Estimates for ideal, clean interfaces

surrogate r²SCAN+rVV10 run on orthorhombic Cu2SnTe3 (010) deposited on cubic Mo3Si (110) finished: ideal work of separation (W_sep) = 3.02 J/m²
surrogate r²SCAN+rVV10 run on Fd-3m MgAl2O4(100) on I-42m Cu2HgGeS4(001) finished: ideal work of separation (W_sep) = 1.17 J/m²
surrogate r²SCAN+rVV10 run on tetragonal Pt2Si (101) deposited on orthorhombic Ge2ON2 (010) (remark: this method failed a lab check: work of separation) finished: ideal work of separation (W_sep) = 1.95 J/m²
surrogate r²SCAN+rVV10 run on P41212 TeO2(101) on F-43m AgI(100) finished: ideal work of separation (W_sep) = 0.39 J/m²
surrogate r²SCAN+rVV10 run on Cmcm MgTi2O5(110) on R-3m MgCN2(01-12) finished: ideal work of separation (W_sep) = 1.43 J/m²
surrogate r²SCAN+rVV10 run on L12 NbRh3 (100) deposited on orthorhombic InPO4 (011) (remark: this method failed a lab check: work of separation) finished: ideal work of separation (W_sep) = 2.25 J/m²
surrogate r²SCAN+rVV10 run on Fd-3m HfW2(100) on Pm-3m LaPb3(100) finished: ideal work of separation (W_sep) = 2.81 J/m²
surrogate r²SCAN+rVV10 run on tetragonal CuAl2 (110) deposited on tetragonal MoSi2 (101) finished: ideal work of separation (W_sep) = 2.96 J/m²
surrogate r²SCAN+rVV10 run on hexagonal MoN (10-10) deposited on orthorhombic GdScO3 (100) (remark: this method failed a lab check: work of separation) finished: ideal work of separation (W_sep) = 1.97 J/m²
surrogate r²SCAN+rVV10 run on tetragonal Pt2Si (112) deposited on orthorhombic RuB2 (110) finished: ideal work of separation (W_sep) = 3.39 J/m²
surrogate r²SCAN+rVV10 run on P42/mnm Ti2N(110) on R-3m RbDyO2(0001) (remark: this method failed a lab check: work of separation) finished: ideal work of separation (W_sep) = 0.44 J/m²
surrogate r²SCAN+rVV10 run on Fd-3m LaRh2(111) on P4/mmm TaRu(110) finished: ideal work of separation (W_sep) = 3.46 J/m²